Estimated by a model fitted to DFT

At the surrogate r²SCAN+rVV10 level, Re(0001)/NbC(110) (remark: this method has passed no lab check, and failed one on pairs that react) shows a work of interfacial separation per unit area of 5.27 J/m².

According to surrogate r²SCAN+rVV10, Bi₃Se₄(0001) on CrO₂(100) has an interface separation energy of 0.56 J/m².

At the surrogate r²SCAN+rVV10 level, TiSi₂(010) [Cmcm] on FePd(001) shows an interface separation energy of 4.52 J/m².

At the surrogate r²SCAN+rVV10 level, Fm-3m Cs2GeF6(110) on I-42d AgInS2(101) shows an interface separation energy of 0.26 J/m².

At the surrogate r²SCAN+rVV10 level, Pd₇Se₂(101̄) on Ti(0001) shows an interface separation energy of 4.61 J/m².

According to surrogate r²SCAN+rVV10, ZrB₁₂(100) on In(110) has an interface separation energy of 2.02 J/m².

At the surrogate r²SCAN+rVV10 level, ThIr₅(101̄0) on SiSe₂(010) (remark: this method failed a lab check: work of separation) shows an interface separation energy of 1.83 J/m².

At the surrogate r²SCAN+rVV10 level, TiSb₂(110) on HfIr₃(111) shows an interface separation energy of 3.51 J/m².